Surrogate-model predictions

Compound  Theory  Remark  Result
RuAl(100) (Pm3̄m) grown on CoGa₃(100) (P4₂/mnm)  estimated r2SCAN+rVV10  -  work of separation (WoS) 4.59 J/m2
CdF₂(110) (Fm3̄m) grown on LaCrO₃(100) (Pnma)  estimated r2SCAN+rVV10  -  work of separation (WoS) 1.81 J/m2
Pt₂Si(112) (I4/mmm) grown on Ta₂O₅(110) (C2/c)  estimated r2SCAN+rVV10  this method failed a lab check: work of separation  work of separation (WoS) 0.99 J/m2
Ca₃SiO(100) (Pnma) grown on Er₂O₂Se(0001) (P3̄m1)  estimated r2SCAN+rVV10  -  work of separation (WoS) 0.93 J/m2
P63/mmc PtSn(10-11) on Cmcm BaPd(010)  estimated r2SCAN+rVV10  -  work of separation (WoS) 1.77 J/m2
R3m InSe(0001) on R-3m TlErS2(0001)  estimated r2SCAN+rVV10  -  work of separation (WoS) 0.2 J/m2
Fm-3m Au(111) on F-43m CuI(100)  estimated r2SCAN+rVV10  this method failed a lab check: work of separation  work of separation (WoS) 0.78 J/m2
Mo₃Ge(110) (Pm3̄n) grown on ScAl₃(111) (Pm3̄m)  estimated r2SCAN+rVV10  -  work of separation (WoS) 3.87 J/m2
YSi₂(101) (I4₁/amd) grown on Ni₂B(101) (I4/mcm)  estimated r2SCAN+rVV10  -  work of separation (WoS) 3.98 J/m2
Co(0001) (P6₃/mmc) grown on ScAuSn(110) (F4̄3m)  estimated r2SCAN+rVV10  this method failed a lab check: work of separation  work of separation (WoS) 3.09 J/m2
Y₂C₃(100) (I4̄3d) grown on Ir(100) (Fm3̄m)  estimated r2SCAN+rVV10  -  work of separation (WoS) 3.63 J/m2
PtGe(011) (Pnma) grown on SrPd₅(101̄0) (P6/mmm)  estimated r2SCAN+rVV10  -  work of separation (WoS) 3.09 J/m2
VB(001) (Cmcm) grown on Ru₅Si₃(010) (Pbam)  estimated r2SCAN+rVV10  -  work of separation (WoS) 5.68 J/m2
Im-3m Ir3Ge7(110) on Pnma Cr3C2(101)  estimated r2SCAN+rVV10  -  work of separation (WoS) 3.2 J/m2
In(101) coating on Zr-terminated Zr₂SnC(0001) (211 MAX structure)  estimated r2SCAN+rVV10  this method has passed no lab check, and failed one on pairs that react  interfacial cleavage energy 3.13 J/m2
Mo(110) (Im3̄m) grown on NbB₂(101̄1) (P6/mmm)  estimated r2SCAN+rVV10  -  work of separation (WoS) 4.5 J/m2
P4/mbm Mo3B2(201) on Pm-3m HoRh(110)  estimated r2SCAN+rVV10  -  work of separation (WoS) 3.6 J/m2
MoB₂(101̄4) (R3̄m) grown on SmSI(0001) (R3̄m)  estimated r2SCAN+rVV10  this method failed a lab check: work of separation  work of separation (WoS) 0.44 J/m2
WC(112̄0) (P6̄m2) grown on YAg(100) (Pm3̄m)  estimated r2SCAN+rVV10  -  work of separation (WoS) 3.76 J/m2
TlF(001) (Pbcm) grown on ZnSiO₃(100) (C2/c)  estimated r2SCAN+rVV10  -  work of separation (WoS) 0.89 J/m2
Fm-3m Rh(110) on Ia-3 Dy2O3(110)  estimated r2SCAN+rVV10  this method failed a lab check: work of separation  work of separation (WoS) 2.06 J/m2
Im-3m Ra(110) on Pm-3n V3Si(110)  estimated r2SCAN+rVV10  -  work of separation (WoS) 1.73 J/m2
R-3m PtCoO2(0001) on P63/mmc Pt2Si3(0001)  estimated r2SCAN+rVV10  -  work of separation (WoS) 5.22 J/m2
SrTiO₃(110) (Pm3̄m) grown on LiBr(110) (Fm3̄m)  estimated r2SCAN+rVV10  -  work of separation (WoS) 1.11 J/m2
F-43m ZnSe(110) on Cmcm Al2TiO5(010)  estimated r2SCAN+rVV10  -  work of separation (WoS) 0.35 J/m2
P63/mmc Be(0001) on C2/m Pt3Si(11-1)  estimated r2SCAN+rVV10  -  work of separation (WoS) 3.57 J/m2
LaRh(010) (Cmcm) grown on Ge(111) (Fd3̄m)  estimated r2SCAN+rVV10  this method failed a lab check: work of separation  work of separation (WoS) 2.13 J/m2
YSi(111) (Cmcm) grown on TaAs(103) (I4₁md)  estimated r2SCAN+rVV10  -  work of separation (WoS) 1.99 J/m2
ScPt(110) (Pm3̄m) grown on CaF₂(111) (Fm3̄m)  estimated r2SCAN+rVV10  this method failed a lab check: work of separation  work of separation (WoS) 0.88 J/m2
ThGe(100) (Fm3̄m) grown on RuAl(100) (Pm3̄m)  estimated r2SCAN+rVV10  -  work of separation (WoS) 5.32 J/m2
V₂GaC(0001) (P6₃/mmc) grown on Nb₃Pt(100) (Pm3̄n)  estimated r2SCAN+rVV10  -  work of separation (WoS) 5.11 J/m2
NaTlO₂(101̄4) (R3̄m) grown on CaBr₂(010) (Pnnm)  estimated r2SCAN+rVV10  -  work of separation (WoS) 0.35 J/m2